{"formula": "TaC/c-BN (110)", "xc": "ML-r2SCAN with HSE06 band edges", "remark": "this method failed a lab check", "Schottky barrier to the conduction band [eV]": 3.0}
{"formula": "amorphous SiBON (38.6 at.% Si, 2.5 at.% B, 14.7 at.% O and 44.2 at.% N)", "xc": "ML-r²SCAN", "remark": "a learned potential made the glass", "ε(0)": 7.3}